Machine-learning estimates, not calculations

When the Al_Hf-As_O complex in o-hafnium dioxide in No. 29 is calculated with estimated HSE06 hybrid DFT, the pair binding energy for Fermi level at the host's own trapped hole's level (energy released on pairing) is 2.67 eV.